{"formula": "GaP (100)/Ho interface", "xc": "ML-r²SCAN", "interface energy E_int [J m-2]": -3.30}